Approximate values: calculated results with some random noise added.

Using approximate r²SCAN, we find that the E_seg (relative to bulk Si0.5Ge0.5) for an interfacial As_Ge or As_Si defect in the Si0.5Ge0.5/Si(001) heterostructure (1.69×10¹⁴ per cm²) (remark: the alloy is an ordered stand-in) is about -0.13 eV.
For the impurity energy at the interface relative to the Ge interior of Sn in place of Ge at the interface of GaAs on Ge(001) (1.55×10¹⁴ per cm²), approximate HSE06 yields about -0.19 eV.
System: interstitial Li at the Ge/Si0.25Ge0.75(001) interface (0.79×10¹⁴ per cm²) (remark: the alloy is an ordered stand-in); functional: approximate r²SCAN; E_seg (relative to bulk Si0.25Ge0.75): about 0.02 eV.
Approximate HSE06 | selenium sitting on arsenic or phosphorus sites where the In0.5Ga0.5P layer meets the underlying GaAs(001) (1.56×10¹⁴ per cm²) | E_seg (relative to bulk In0.5Ga0.5P) | 0.0 eV
Density functional theory with approximate HSE06 puts the E_seg (relative to bulk Si0.25Ge0.75) for Ge on (001)-oriented Si0.25Ge0.75 with Ga occupying Ge or Si lattice sites at the interface (1.59×10¹⁴ per cm²) (remark: the alloy is an ordered stand-in) at about -0.1 eV.
The E_seg (relative to bulk GaAs) obtained with approximate r²SCAN for scandium sitting on aluminum or gallium sites where the AlAs layer meets the underlying GaAs(001) (1.56×10¹⁴ per cm²) is -0.2 eV.
Property: E_seg (relative to bulk In0.25Ga0.75As); system: interfacial As-site N in the In0.25Ga0.75As/GaAs(001) heterostructure (1.56×10¹⁴ per cm²); approximate HSE06 value: about 0.03 eV.
We consider Te_Ge or Te_Si at the Ge/Si(110) interface (1.59×10¹⁴ per cm²), for which the approximate r²SCAN impurity energy at the interface relative to the Si interior is about -0.15 eV.
The entry for indium sitting on aluminum or gallium sites where the Al0.25Ga0.75N layer meets the underlying GaN(0001) (2.85×10¹⁴ per cm²) records the approximate r²SCAN E_seg (relative to bulk Al0.25Ga0.75N) as 0.0 eV.
The table lists the approximate r²SCAN E_seg (relative to bulk In0.5Ga0.5P) for Al in place of Ga or In at the interface of In0.5Ga0.5P on GaAs(001) (1.56×10¹⁴ per cm²) as about 0.11 eV.
Turning to manganese sitting on aluminum or indium sites where the In0.5Al0.5As layer meets the underlying InP(001) (1.43×10¹⁴ per cm²), the approximate HSE06 E_seg (relative to bulk In0.5Al0.5As) amounts to 0.0 eV.
With approximate r²SCAN, the impurity energy at the interface relative to the Ge interior for lead occupying the germanium site at the interface of GaAs grown on (001)-oriented germanium (0.78×10¹⁴ per cm²) is -0.3 eV.
